Values estimated by a neural network for possibly hypothetical materials.

PdCoO₂ (011̄2) [R3̄m] on ZnS (110) [F4̄3m]; ML-r2SCAN+rVV10 (remark: this method failed a lab check); ideal work of separation (W_sep): 0.69 J/m2
NdS (100) [Fm3̄m] on PmPo (100) [Fm3̄m]; ML-r2SCAN+rVV10 (remark: this method failed a lab check); ideal work of separation (W_sep): 0.89 J/m2